Estimated by a model fitted to DFT

We ran ML-estimated HSE06 on a complex of titanium on the silicon site and a C_i interstitial in silicon and found that its binding energy with the Fermi level at the conduction band's bottom is 0.72 eV.
When interstitial Cu next to interstitial Li in monoclinic HfO2 is calculated with surrogate HSE06, the binding energy associated with Cu_i(-1) + Li_i(-1) → Cu_i–Li_i(-2) is 0.32 eV.
When Mn on interstitial sites [+1] in rhombohedral LaAlO3 is calculated with ML-predicted r2SCAN, the hopping barrier for long-range diffusion is 1.22 eV.
When interstitial gallium diffusion in SnO2 in P42/mnm (rutile, charge +1) is calculated with estimated r2SCAN, the long-range migration barrier is 0.66 eV.